Learned estimates of DFT results for materials that may not exist (not calculations).

compound  symmetry  method  result
TiNiP  P-62m  ML-r2SCAN meta-GGA  mean linear thermal expansion at 300 K 10.1 ppm/K
Fe2ScO4  I41/a  ML-r2SCAN meta-GGA  mean linear thermal expansion at 300 K 7.5 ppm/K
SrCaTbBiO6  P2_1, no. 4  ML-r²SCAN, quasi-harmonic to first order  mean linear thermal expansion at 300 K by r2SCAN 8.6 10⁻⁶/K
Mg6Fe16Ga7  Fm-3m  ML-r²SCAN, quasi-harmonic to first order  mean linear thermal expansion at 300 K by r2SCAN 11.5 10⁻⁶/K
La3Ni3Ga2  P4/nmm, no. 129  ML-r²SCAN, quasi-harmonic to first order  mean linear thermal expansion at 300 K by r2SCAN 14.2 10⁻⁶/K
Mn4Te3PdPt8O24  P21/c  ML-r²SCAN, quasi-harmonic to first order  mean linear thermal expansion at 300 K by r2SCAN 5.7 10⁻⁶/K
ThSiS4  I4_1/a, no. 88  ML-r²SCAN+rVV10, quasi-harmonic to first order  mean linear thermal expansion at 300 K by r2SCAN 7.4 10⁻⁶/K
Gd9In3O2  P-3m1, no. 164  ML-r²SCAN, quasi-harmonic to first order  mean linear thermal expansion at 300 K by r2SCAN 12.6 10⁻⁶/K